Estimated by a model fitted to DFT

Within estimated HSE06, O on Si's site next to interstitial Mn in silicon is found to have a fixed-charge binding energy (q = -1) of 2.14 eV.
As at a site normally held by In with the Sn-on-In substitution as its nearest neighbour in zinc-blende InP in F-43m was studied in surrogate HSE06, where its binding energy when E_F lies at the conduction band's bottom equals 0.14 eV.